Source of all values: a machine-learned model estimating the named method's output, not calculations or measurements. Some random noise has been added.

For Sc_Y–Coᵢ in cubic yttrium oxide (Ia3̄), ML-predicted HSE06 gives the Eb (neutral pair from neutral constituents, > 0 is attractive) as 1.5 eV.
As for B on Al's site next to interstitial vanadium in rhombohedral LaAlO3 (R-3c), the binding energy (positive if they attract) (between neutral defects) with ML-predicted HSE06 comes out at 3.6 eV.
Going by ML-predicted HSE06, the pairing energy for neutral pair from neutral constituents (energy released on pairing) for Bi on O's site next to interstitial Fe in ceria (CeO2) (Fm-3m) should be 1.5 eV.
In the case of the Ta-Ta pair (Taᵢ–Taᵢ) in gallium antimonide (GaSb), the Eb (neutral pair from neutral constituents, energy cost of separating the pair) from ML-predicted HSE06 is 1.05 eV.
This section concerns the complex formed by a nitrogen-on-oxygen substitution and a bromine-on-oxygen substitution in tetragonal SrTiO<sub>3</sub> (I4/mcm, tetragonal), whose binding energy (positive if they attract) (between neutral defects) in ML-predicted HSE06 is 2.5 eV.
Using ML-predicted HSE06, we find that the binding energy (positive if they attract) (between neutral defects) for Bi on Se's site next to interstitial Ta in 2H-WSe2 (P63/mmc) is 1.0 eV.
For As_Ti-Zn_Ti in tetragonal SrTiO3 (#140), ML-predicted HSE06 gives the binding energy (neutral pair from neutral constituents, positive means attraction) as about 3.3 eV.
ML-predicted HSE06 | an As(O)-W(i) pair in ceria (CeO2) | binding energy (neutral pair from neutral constituents, positive means attraction) | about 1.9 eV
ML-predicted HSE06 | As on Si's site next to Pd on Hf's site in HfSiO4 (I41/amd) | E_bind for neutral pair from neutral constituents (positive = bound) | 6.07 eV
The entry for the Cu-Cu pair ($\mathrm{Cu_{i}}$–$\mathrm{Cu_{Y}}$) in C-type Y$_{2}$O$_{3}$ records the ML-predicted HSE06 binding energy of the complex for neutral pair from neutral constituents (positive means attraction) as 5.1 eV.
For a defect pair of Ba at the Ca position and a Na interstitial defect in CaF2 (calcium difluoride) (Fm-3m, #225), the binding energy for neutral pair from neutral constituents (positive means attraction) expected from ML-predicted HSE06 is 1.1 eV.
In the case of a Be_W-V_Se pair in 2H-tungsten(IV) selenide, the complex binding energy (neutral defects, energy released on pairing) from ML-predicted HSE06 is 1.5 eV.
Using ML-predicted HSE06, we find that the E_bind (positive means attraction) for neutral pair from neutral constituents for a tungsten substitutional complexed with a hydrogen interstitial in cubic diamond (carbon) is 3.6 eV.
With the ML-predicted HSE06 functional, the binding energy (positive if they attract) (between neutral defects) for H substituting for O neighboring an O self-interstitial ($\mathrm{H_{O}}$–$\mathrm{O_{i}}$) in anatase O$_{2}$Ti (I4$_{1}$/amd) works out to 3.4 eV.
